Surrogate-model predictions

At the ML-estimated r²SCAN+rVV10 level, I4/mmm ZrAl3(001) with a Pnma FeB(210) overlayer shows a work of separation of 3.44 J/m². According to ML-estimated r²SCAN+rVV10, the interface between Ni(001) and KTaO3(110) (remark: this method failed a lab check: a work of adhesion's change between two substrates) has a work of separation of 1.31 J/m². According to ML-estimated r²SCAN+rVV10, F-43m CdTe(111)A with a Fd-3m SrPd2(111) overlayer (remark: this method failed a lab check: work of separation) has a work of separation of 1.42 J/m². At the ML-estimated r²SCAN+rVV10 level, Pnma SrSnO3(001) with a R-3m CuAlO2(01-12) overlayer shows a work of separation of 1.65 J/m². According to ML-estimated r²SCAN+rVV10, Pnma Pt2Ge3(201) on P6/mmm MgB2(10-10) has a work of separation of 2.57 J/m². According to ML-estimated r²SCAN+rVV10, P-3m1 La2O3(0001) with a P-4m2 AlGaAs2(100) [zincblende (110)] overlayer has a work of separation of 0.98 J/m². At the ML-estimated r²SCAN+rVV10 level, Cmcm CaTi2O4(021) on I4/m Nb5Te4(110) shows a work of separation of 1.71 J/m². According to ML-estimated r²SCAN+rVV10, I-4m2 KGa3(112) with a Pm-3m ErMg(100) overlayer (remark: this method failed a lab check: work of separation) has a work of separation of 2.15 J/m². According to ML-estimated r²SCAN+rVV10, I-42d AgGaTe2(101) with a R-3m MoB2(10-11) overlayer (remark: this method failed a lab check: work of separation) has a work of separation of 2.08 J/m². According to ML-estimated r²SCAN+rVV10, Fm-3m HfN(100) on P63/mmc Mo2GaC(10-12) has a work of separation of 2.65 J/m². At the ML-estimated r²SCAN+rVV10 level, Pm-3m YAg(111) on Pm-3m MgPd(111) shows a work of separation of 2.87 J/m². According to ML-estimated r²SCAN+rVV10, Pmc21 AlGaN2(100) [wurtzite (11-20)] with an I4/mmm TiH2(112) overlayer (remark: this method failed a lab check: work of separation) has a work of separation of 2.03 J/m².